ML-r²SCAN+rVV10 predicts that single-layer α-In2Se3 (octahedral In down) contacted by AuAl2(111) has an ideal work of separation (unrelaxed) of 1.4 J m-2.